Neural-network predictions (not simulated directly)

Crystal; Functional; Remark; ΔE_v (β-In0.25Ga1.75O3 relative to β-Al0.75Ga1.25O3) [eV]
β-In0.25Ga1.75O3/β-Al0.75Ga1.25O3 interface on β-Al1.5Ga0.5O3(010); an ML model of a dielectric-dependent hybrid + spin-orbit coupling; this method failed a lab check; 0.02